Values estimated by a neural network:

Q: What does ML-DFT-r2SCAN give for Hf2Ge in Pnma?
A: The predicted bandgap energy is 0.00 eV.